Task: estimate the ML-r2SCAN with HSE06 band edges result for the point defect Al_{Si} in CaO10Si4Zn (No. 33) (remark: further charges may be stable).
Answer: (0/-) CTL above the VBM 1.82 eV

Q: What does ML-HSE06 hybrid DFT give for holmium ruthenium boride (HoRuB4) (No. 55) (remark: 4f levels left out)?
A: The estimated Eg is 0.00 eV.

Task: estimate the ML-r2SCAN+rVV10 with HSE06 band edges result for P6/mmm HfB2(0001) on F-43m CuI(110) (remark: this method failed a lab check).
Answer: electron barrier height 1.14 eV

Q: What does ML-r2SCAN+rVV10 with HSE06 band edges give for a Sn(100) coating on Si3N4(10−10) (α-silicon nitride structure)?
A: The electron barrier height is 3.97 eV.